Estimated by a model fitted to DFT

At the ML-predicted HSE06 hybrid DFT level, a substitutional In impurity at the Hf site complexed with a vacancy on the Hf sublattice in baddeleyite-type hafnium(IV) oxide (remark: shallow levels aren't counted) shows a donor level (1+/0) above Ev of 0.66 eV.